| crystal | space group | system | functional | formation energy [eV] |
|---|---|---|---|---|
| Th2Mg2Sb | P4/mbm | neutral Th vacancy, Th-rich | ML-r2SCAN meta-GGA | 1.8 |
| Cu2PdSiTe4 | I-4, No. 82 | neutral tellurium vacancy, Te-rich | ML-r2SCAN+rVV10 | 1.9 |
| AlFe5S8 | F-43m, No. 216 | neutral sulfur vacancy, S-rich | ML-r2SCAN+rVV10 | 2.4 |
| Ba7O21Ta6 | R-3m, No. 166 | neutral oxygen vacancy, O-rich | ML-r2SCAN meta-GGA | 6.4 |
| ScGa2N3 | Immm | neutral N vacancy, N-rich | ML-r2SCAN meta-GGA | 2.2 |
| AgGa5Hf2Mg6 | Cmmm, No. 65 | neutral hafnium vacancy, Hf-rich | ML-r2SCAN meta-GGA | 2.0 |
| Mo2O8Pb | I-4, No. 82 | neutral oxygen vacancy, O-rich | ML-r2SCAN+U | 1.0 |
| Ge2N2O | Pnma, No. 62 | neutral oxygen vacancy, O-rich | ML-r2SCAN meta-GGA | 3.2 |
| Ge3S12Si4Sn | Pm, No. 6 | neutral tin vacancy, Sn-rich | ML-r2SCAN meta-GGA | 2.3 |
| AlAs2Fe3Hf3Sb3Zn | Imm2, No. 44 | neutral iron vacancy, Fe-rich | ML-r2SCAN meta-GGA | 0.3 |
| O8SrTiV2 | P-3m1, No. 164 | neutral oxygen vacancy, O-rich | ML-r2SCAN meta-GGA | 4.5 |
| GeSeY2 | R-3m, No. 166 | neutral germanium vacancy, Ge-rich | ML-r2SCAN meta-GGA | 2.4 |